{"compound": "La2Pd3ZnSb4", "space_group": "P-4m2", "method": "ML-r2SCAN", "reflectivity at the dip [%]": 47.6}
{"compound": "HoOI", "space_group": "Pmmn", "method": "ML-r2SCAN+rVV10", "highest longitudinal-optic mode frequency at the Brillouin zone centre [cm⁻¹]": 585}
{"compound": "BaSr₂O₂Se", "space_group": "P2₁/m", "method": "ML-r2SCAN+SOC", "conduction-electron spin splitting [meV]": 0.0}
{"compound": "Cu₂Co₃Ga", "space_group": "P3̄m1", "method": "ML-r2SCAN", "Debye temperature θD from the average phonon frequency [K]": 366}